Rough figures, taken from calculations and perturbed at random.

When a complex of a S vacancy defect and N on the S site (VS–NS) in tungstenite (tungsten disulfide) (P6_3/mmc, no. 194) is treated with approximate HSE06, the transition level above valence band (+1/0) is 0.26 eV.
For the transition level above valence band (+1/0) of a complex of a B vacancy defect and O on the N site (VB–ON) in c-boron nitride, approximate PBE0 yields 0.53 eV.
Note that the approximate HSE06 transition level above valence band (-1/-2) for a Mg vacancy defect (VMg) in rock salt magnesium oxide is about 0.79 eV.
Within the approximate HSE06 approximation, the transition level above valence band (+1/-1) for a complex of F at an interstitial site and substitutional Ge (F_i–Ge_Si) in diamond cubic silicon (Fd-3m, no. 227) takes the value 0.7 eV.
The transition level above valence band (+2/+1) that approximate PBE0 assigns to a complex of the O self-interstitial and Ta on the Zr site (O_i–Ta_Zr) in monoclinic zirconia (remark: Ta_Zr–O_i(+1) is lower with its parts further apart) is 1.14 eV.
Result for a complex of Ti on the Hf site and Si on the Hf site (TiHf–SiHf) in baddeleyite-type hafnium oxide (remark: some electrons of Si_Hf–Ti_Hf(-3) may be the host's own; Si_Hf–Ti_Hf(-4) may not be converged), approximate r2SCAN level, transition level above valence band (-3/-4): 4.63 eV.
With approximate HSE06, the transition level above valence band (+1/0) for a complex of Mg on the Ti site and Al on the Ti site (MgTi–AlTi) in rutile titanium dioxide (P4_2/mnm, no. 136) (remark: sensitive to the host's soft mode; the host may rearrange around Al_Ti–Mg_Ti(+1)) is 0.4 eV.
With exchange and correlation described by approximate HSE06, the transition level above valence band (0/-2) for a complex of O at an interstitial site and a C-on-Si antisite defect (O_i–C_Si) in 4H-silicon carbide (P6_3mc, no. 186) (remark: C_Si–O_i can rearrange into a lower defect; at or just beyond a band edge in HSE06) is about 3.1 eV.
The approximate HSE06 number for the transition level above valence band (0/-2) of a complex of Y on the Hf site and Lu on the Hf site (YHf–LuHf) in monoclinic hafnium oxide is about 1.31 eV.
Going by approximate r2SCAN, the transition level above valence band (+5/+4) for a complex of F on the O site and C on the O site (FO–CO) in monoclinic hafnium oxide (remark: C_O–F_O(+5) may not be converged) should be 1.04 eV.
Evaluating the transition level above valence band (-2/-3) for C on O's site next to Ti on Hf's site in HfZrO4 (Pc, an ordered alloy) (remark: some electrons of C_O–Ti_Hf(-3) may be the host's own) with approximate r2SCAN gives 4.88 eV.
Our approximate PBE0 estimate of the transition level above valence band (+3/+1) for a complex of Zn on the Ga site and S on the O site (ZnGa–SO) in monoclinic gallium oxide is 2.50 eV.
For the transition level above valence band (+1/0) of Si on Hf's site next to interstitial O in monoclinic HfO2 (P21/c), approximate PBE0 yields 1.33 eV.
